Machine-learning estimates, not calculations

HfZrO4 (space group Pc), Ta on Zr's site next to Y on Hf's site, an ordered alloy by ML-hybrid DFT (HSE06) → binding energy E$_{b}$ for $\mathrm{Ta_{Zr}}$ (q = +1) + $\mathrm{Y_{Hf}}$ (q = -1) → ($\mathrm{Ta_{Zr}}$–$\mathrm{Y_{Hf}}$) (q = 0) (positive = bound) 0.24 eV
c-silicon, $\mathrm{Sc_{Si}}$–$\mathrm{B_{Si}}$ pair by ML-hybrid DFT (HSE06) (remark: shallow levels aren't counted) → (-1/-2) CTL above the VBM 0.83 eV
wurtzite GaN (space group P63mc), Li on Ga's site next to Sn on Ga's site by ML-estimated hybrid DFT (HSE06) (remark: shallow levels aren't counted) → acceptor ionization energy (0/-1) 0.79 eV
diamond-cubic Ge (space group Fd-3m), Ru on Ge's site next to interstitial N by ML-predicted hybrid DFT (HSE06) (remark: shallow levels aren't counted) → acceptor ionization energy (0/-1) 0.67 eV
θ-alumina, interstitial molybdenum ($\mathrm{Mo_{i}}$) diffusion, q=+3 by surrogate hybrid DFT (HSE06) → migration barrier 1.73 eV
β-Ga2O3 (space group C2/m), Hf on Ga's site next to interstitial Li by ML-predicted hybrid DFT (HSE06) → binding energy E$_{b}$ for Fermi level at the host's own trapped hole's level (positive = bound) -0.39 eV
baddeleyite-type hafnium oxide, $\mathrm{Cu_{i}}$–$\mathrm{Cu_{i}}$ pair by ML-hybrid DFT (HSE06) (remark: shallow levels aren't counted) → (0/-2) CTL above the VBM 5.13 eV
4H-silicon carbide (space group P6$_{3}$mc), $\mathrm{F_{C}}$–$\mathrm{Al_{Si}}$ pair by ML-predicted hybrid DFT (HSE06) → binding energy E$_{b}$ for neutral pair from neutral constituents (positive = bound) 4.09 eV
wurtzite aluminum nitride, $\mathrm{Zr_{Al}}$–$\mathrm{Ta_{Al}}$ pair by estimated hybrid DFT (HSE06) → binding energy E$_{b}$ for n-type limit, E$_{F}$ = E$_{c}$ (positive = bound) 1.34 eV
C (space group Fd-3m), N on C's site next to Te on C's site by surrogate hybrid DFT (HSE06) (remark: shallow levels aren't counted) → (+2/+1) CTL above the VBM 1.07 eV
monoclinic ZrO2 (space group P21/c), vacancy of Zr next to a vacancy of Zr by surrogate hybrid DFT (HSE06) (remark: shallow levels aren't counted) → (-4/-6) CTL above the VBM 2.71 eV
cubic scandium oxide, $\mathrm{Ti_{Sc}}$–$\mathrm{Be_{Sc}}$ pair by estimated hybrid DFT (HSE06) → binding energy E$_{b}$ for $\mathrm{Be_{Sc}}$ (q = -1) + $\mathrm{Ti_{Sc}}$ (q = -1) → ($\mathrm{Be_{Sc}}$–$\mathrm{Ti_{Sc}}$) (q = -2) (positive = bound) 0.07 eV
zinc-blende ZnTe, $\mathrm{V_{Zn}}$–$\mathrm{In_{Zn}}$ pair by surrogate hybrid DFT (HSE06) (remark: shallow levels aren't counted) → (+1/0) CTL above the VBM 0.08 eV
low quartz (silica), $\mathrm{F_{i}}$–$\mathrm{Ba_{Si}}$ pair by ML-predicted hybrid DFT (HSE06) → binding energy E$_{b}$ for $\mathrm{Ba_{Si}}$ (q = 0) + $\mathrm{F_{i}}$ (q = -1) → ($\mathrm{Ba_{Si}}$–$\mathrm{F_{i}}$) (q = -1) (positive = bound) 2.08 eV